According to ML-r2SCAN, Zr3Hf on an a-Al2O3 substrate, interfacial oxygen 2 nm⁻² (remark: a learned potential made the glass) has a unrelaxed work of separation of 3.32 J/m².